Machine-learning estimates, not calculations

formula  system  theory  remark  acceptor ionization energy (0/-) [eV]
m-hafnium(IV) oxide  complex formed by a Cd substitutional on Hf and an In substitutional on Hf  ML-predicted HSE  shallow levels aren't counted  0.81